A fitted model's guesses for real and hypothetical materials

When NbRh3 on SiGe(001) is calculated with ML-r²SCAN with HSE06 band edges (remark: this method failed a lab check), the E_c − E_F at the interface is 0.73 eV.
When tetragonal Ba2MnPd3As4 [P-4m2] is calculated with ML-r2SCAN, the enthalpy of formation is -0.86 eV/atom.